formula  space group  case  theory  ionization energy [eV]
RbGa₄F₁₃  No. 82  (100) facet, from the bulk band edges  ML-DFT-HSE06  12.02
CsBe₂(BO₃)Br₂  No. 155  (011̄2) facet, from the bulk band edges  ML-DFT-r2SCAN  6.79
Mg2Co3CrS8  R-3m  (0001) surface, from the bulk band edges  ML-DFT-HSE06  5.51
C₁₈H₁₆PtN₁₄O₂  No. 2  (21̄0) facet, from the bulk band edges  ML-DFT-HSE06  6.51
AgC₂Ti₂O₆F₆  No. 2  (010) facet, from the bulk band edges  ML-r²SCAN+rVV10  8.31
FePtTaO₆  No. 163  (101̄0) facet, from the bulk band edges  ML-r²SCAN+U  6.35
Sr₂CdMoO₆  No. 87  (001) facet, from the bulk band edges  ML-r²SCAN+U  4.94
Tl₂W₂O₇  No. 2  (001) facet, from the bulk band edges  ML-DFT-HSE06  6.51
FeTiTaO₆  No. 46  (010) facet, from the bulk band edges  ML-DFT-HSE06  8.40
CsBa₂GaTe₄  No. 62  (210) facet, from the bulk band edges  ML-DFT-HSE06  4.65
Sr₃Fe₂MoOF₁₄  No. 2  (001) facet, from the bulk band edges  ML-r²SCAN+U  6.29
Mg2TiO4  P4122  (001) surface, from the bulk band edges  ML-DFT-HSE06  7.39